The (311) facet of SnAl2O4 (tin aluminum oxide) (Fd-3m, cubic) was studied in ML-r²SCAN+rVV10, where its surface energy equals 1.02 J m-2.
The (001) surface of LiBiO2(OH)2 (C2/m) was studied in ML-r²SCAN, where its VBM depth below vacuum equals 6.64 eV.
Ta2Al3SnTe4 (tantalum aluminum tin telluride) (I-4m2, tetragonal) was studied in ML-r²SCAN, where its shear modulus G equals 28.3 GPa.
The (11-22) facet of Ba5Si3 (barium silicide) (P6_3/mcm, hexagonal) was studied in ML-r²SCAN, where its electron work function equals 2.33 eV.
non-crystalline Te0.51Ge0.33Se0.16 was studied in ML-r²SCAN+rVV10 (remark: a learned potential made the glass), where its tensile modulus equals 20.9 GPa.
Within ML-r²SCAN, Zn2SeS (Pna2_1, orthorhombic) is found to have an isotope-pure κ_ph at T = 300 K, averaged over directions (BTE, r2SCAN) of 17.8 W/(m·K).
Within ML-r²SCAN+rVV10 with HSE06 band edges, the single-layer phosphorene/Fe(110) interface (remark: this method failed a lab check) is found to have an n-SBH of 0.60 eV.
Within ML-r²SCAN+rVV10, non-crystalline Sr0.52Y0.26Hf0.22O1.35 (remark: a learned potential made the glass) is found to have an E_form of -3.46 eV/atom.
Within ML-r²SCAN+rVV10, C8H6Br2CuN2 (P3, trigonal) is found to have a m_e* of 13.8 m_0.
The (100) facet of BaZn4Si2 (barium zinc silicide) (P4_2/mnm, tetragonal) was studied in ML-RPBE, where its E_ads(O) from RPBE equals -1.01 eV.
BeZnP4 (beryllium zinc phosphide) (P4_1, tetragonal) was studied in ML-HSE, where its predicted bandgap equals 1.96 eV.
Within ML-r²SCAN, the (20-1) facet of ScCuZn11 intermetallic (C2/m, monoclinic) is found to have a surface energy of 1.20 J m-2.
Within ML-r²SCAN+rVV10, cubic Cu3Au(111)/hexagonal HfB2(0001), fit 2 (remark: this method failed a lab check) is found to have an ideal work of separation (W_sep) of 4.22 J m-2.
Within ML-r²SCAN+rVV10, Sr2CaSb2 (P-3m1) is found to have a formation enthalpy of -1.17 eV/atom.
Within ML-r²SCAN+rVV10, amorphous Ag36Hf13Se51 (remark: a learned potential made the glass) is found to have an E_form of -0.53 eV/atom.
The neutral sulfur vacancy (V_S) in HgBa3Na2As2S2 (P-3m1, trigonal) (S-rich limit) was studied in ML-r²SCAN, where its E_f equals 4.96 eV.
BaEu2CoO5 (barium europium cobalt oxide) (P2/c, monoclinic) was studied in ML-r²SCAN+U, where its plasma frequency ω_p equals 0.42 eV.
Within ML-r²SCAN, UGe (uranium germanide) (I4/mmm, tetragonal) is found to have a plasma frequency ω_p of 2.41 eV.
Within ML-r²SCAN+rVV10 with HSE06 band edges, Fm-3m GeTe(111) on P42/nmc HgI2(001) is found to have a valence-band edge of GeTe above that of HgI2 of 1.84 eV.
Within ML-r²SCAN, Y6NiAg2Sn4GeIr4 (Amm2, orthorhombic) is found to have a formation enthalpy of -0.78 eV/atom.
non-crystalline silicon boron oxynitride (Si0.9B0.1O1.645N0.203) was studied in ML-r²SCAN with HSE06's shift (remark: a learned potential made the glass; this method failed a lab check), where its predicted Tauc-plot optical bandgap equals 6.46 eV.
Within ML-r²SCAN+U, the (100) facet of FeZrTaO6 (iron zirconium tantalum oxide) (P4_2nm, tetragonal) (from the bulk band edges) is found to have a VBM depth below vacuum of 8.03 eV.
Within ML-r²SCAN+rVV10, amorphous Al81Nb15W4 oxide (remark: a learned potential made the glass) is found to have a mass density (ρ) of 3.80 g/cc.
Within ML-r²SCAN, BiInF4 (bismuth indium fluoride) (I4_1/amd, tetragonal) is found to have a valence-band hole effective mass of 2.63 m_0.
The (12-1) surface of CaBi3O(PO4)3 (P21/m) was studied in ML-r²SCAN, where its VBM depth below vacuum equals 6.59 eV.
Within ML-r²SCAN, the (101) facet of Ag5Sn4 intermetallic (C2, monoclinic) is found to have an electron work function of 4.33 eV.
The (120) surface of Au2S3 (Fdd2) was studied in ML-r²SCAN+rVV10, where its surface energy equals 0.34 J m-2.
Within ML-r²SCAN, the (101) facet of LiTa3Os4 intermetallic (P4/mmm, tetragonal) is found to have a surface energy of 3.23 J m-2.
Within ML-r²SCAN, LiMgCrF6 (lithium magnesium chromium fluoride) (P-31c, trigonal) is found to have a valence-band hole effective mass of 29.6 m_0.
non-crystalline silicon boron oxynitride (Si0.8B0.2O0.97N0.62) was studied in ML-r²SCAN with HSE06's shift (remark: a learned potential made the glass; this method failed a lab check), where its predicted Tauc-plot optical bandgap equals 5.28 eV.
monolayer ZrS2 on Zr(0001) was studied in ML-r²SCAN+rVV10, where its W_ad (unrelaxed) equals 3.31 J m-2.
a (221)-oriented MoZr7Ag7RbF32 surface (P1, triclinic) was studied in ML-r²SCAN, where its surface energy equals 0.37 J m-2.